Formula & Symmetry & Case & Theory & Remark & Result \\
\hline
indium-antimony-selenium glass (4 at.% In, 16 at.% Sb and 80 at.% Se) & - & - & ML-r2SCAN+rVV10 & a learned potential made the glass & dens. 4.78 g/cc \\
Ti3Zn12Cu4Ni4 & P-3m1 & - & ML-DFT-r2SCAN & - & formation energy per atom -0.20 eV atom⁻¹ \\
interface of β-Al$_{0.25}$In$_{0.25}$Ga$_{1.5}$O$_{3}$ with β-(Al$_{0.75}$In$_{0.25}$)$_{2}$O$_{3}$, pseudomorphic on β-Ga$_{2}$O$_{3}$(001) & - & - & an ML model of a dielectric-dependent hybrid with spin–orbit coupling & this method failed a lab check & conduction band step from β-Al$_{0.25}$In$_{0.25}$Ga$_{1.5}$O$_{3}$ to β-Al$_{1.5}$In$_{0.5}$O$_{3}$ 0.78 eV \\
a-ZrO$_{2}$–crystalline Ti$_{3}$AlN$_{4}$ interface, with 2 interfacial O atoms per nm² & - & - & ML-DFT-r2SCAN & a learned potential made the glass; this method failed a lab check & metal gate effective work function 3.93 eV \\
Si-La-Zr-Ta-O glass (cation ratio Si:La:Zr:Ta = 39:23:19:19) & - & - & ML-DFT-r2SCAN & a learned potential made the glass & ε(0) 13.6 \\
Gd3Ga5O12 & Cmme & - & ML-DFT-r2SCAN & - & bulk modulus 166 GPa \\
amorphous Nb38Zr31W31 oxide & - & - & ML-r2SCAN with HSE06's shift & a learned potential made the glass; this method failed a lab check & predicted Tauc optical gap 4.14 eV \\
CaTi$_{2}$WO$_{8}$ & C2/m & - & ML-DFT-r2SCAN & - & bulk modulus 108 GPa \\
PdAg$_{5}$Au$_{2}$ & Cm & - & ML-DFT-r2SCAN & - & bulk modulus 124 GPa \\
Ba$_{2}$Fe$_{2}$O$_{5}$ & Imma & for T = 300 K & ML-r2SCAN+U & - & isotopically pure lattice thermal conductivity 2.35 W/m-K \\
In5W4Sc & P4/mmm & - & ML-DFT-r2SCAN & - & shear modulus G 56 GPa \\
Sc$_{4}$Mg & C2/m & Sc–Mg exchange defect, charge: 0 & ML-DFT-r2SCAN & - & site-exchange energy for two neighboring atoms 0.26 eV \\
Si$_{25.2}$Y$_{6.4}$La$_{6}$O$_{49.3}$N$_{13.1}$ glass & - & - & an ML model of a learned potential & - & dens. 3.73 g/cc \\
InPd$_{3}$ & I4/mmm & (101) facet & ML-DFT-r2SCAN & - & specific surface energy 1.58 J/m² \\
NaMgSnH$_{6}$ & P4/nmm & - & ML-DFT-HSE06 & - & predicted E$_{gap}$ 1.41 eV \\
Be$_{2}$Ge$_{2}$AsP$_{3}$ & C2 & point defect Al$_\text{Ge}$ & ML-DFT-HSE06 & further charges may be stable & E(0/−) - E$_{VBM}$ 0.03 eV \\
YSc2In3Se6 & C2/m & Ce on In's site, in the growth that favours it most & ML-r2SCAN+rVV10 with HSE06 band edges & further charges may be stable & ΔH$_{f}$ (E$_{F}$ = E$_{VBM}$ + E$_{g}$/2) 1.64 eV \\
Si-Sr-Sc-O glass (cation ratio Si:Sr:Sc = 45:33:22) & - & - & ML-DFT-r2SCAN & a learned potential made the glass & formation energy per atom -3.27 eV atom⁻¹ \\
CaPd6In5 & Cmmm & - & ML-DFT-r2SCAN & - & bulk modulus 116 GPa \\
SrMgZnSi$_{2}$ & I$\bar{4}$m2 & - & ML-DFT-r2SCAN & - & bulk modulus 62 GPa \\
Sc12Ge4BP3 & I4/mmm & (110) surface & ML-DFT-r2SCAN & - & E$_{vac}$ − E$_{F}$ 3.32 eV \\
Ge-Ti-Nb-O glass (cation ratio Ge:Ti:Nb = 49:38:13) & - & - & ML-r2SCAN+rVV10 & a learned potential made the glass & formation energy per atom -2.44 eV atom⁻¹ \\
BaMn$_{2}$As$_{2}$ & I4/mmm & - & ML-DFT-HSE06 & - & high-frequency dielectric constant 10.1 \\
Na2Zr15CdGe3Pb10 & F-43m & (331) surface & ML-DFT-r2SCAN & - & *CO adsorption energy ΔE from r2SCAN -2.88 eV \\
Ca$_{3}$Ga$_{4}$O$_{9}$ & Cmm2 & - & ML-r2SCAN, quasi-harmonic to first order & - & direction-averaged linear expansion coefficient α$_{L}$(300 K) computed with the r2SCAN functional 7.2 ×10⁻⁶ K⁻¹ \\
Se impurity in Cu at T = 650 K & - & - & ML-DFT-r2SCAN & - & grain boundary segregation free energy -0.81 eV \\
VF$_{3}$ & C2/c & - & ML-r2SCAN+U and HSE06 & - & high-frequency dielectric constant 2.51 \\
P4$_{2}$/mnm MgSb$_{2}$O$_{6}$ (001)/P6$_{3}$/mmc MoTe$_{2}$ (0001) heterointerface & - & - & ML-r2SCAN+rVV10 with HSE06 band edges & - & valence band step from MoTe$_{2}$ to MgSb$_{2}$O$_{6}$ -1.95 eV \\
PdCr$_{2}$Te$_{6}$ & P2$_{1}$2$_{1}$2 & (120) facet & ML-r2SCAN+rVV10 & - & E$_{vac}$ − E$_{F}$ 5.04 eV \\
Zr$_{3}$Si$_{2}$/AlGaSb$_{2}$ (110) interface & - & - & ML-DFT-r2SCAN & - & interfacial energy 0.77 J/m² \\
interface of BiAlO$_{3}$ with Ba$_{0.5}$Sr$_{0.5}$TiO$_{3}$, pseudomorphic on NaNbO$_{3}$(001) & - & - & an ML model of a dielectric-dependent hybrid with spin–orbit coupling & this method failed a lab check & conduction band step from BiAlO$_{3}$ to Ba$_{0.5}$Sr$_{0.5}$TiO$_{3}$ 0.11 eV \\
ZrTiPd$_{2}$Sn$_{2}$ & Pm & - & ML-DFT-HSE06 & - & predicted E$_{gap}$ 0.68 eV \\